Machine-learning estimates, not calculations

| Crystal | Case | Theory | Migration barrier [eV] |
|---|---|---|---|
| 3C-silicon carbide | vacancy-mediated Bi diffusion on the C sublattice, q = -2 | ML-estimated r²SCAN | 4.61 |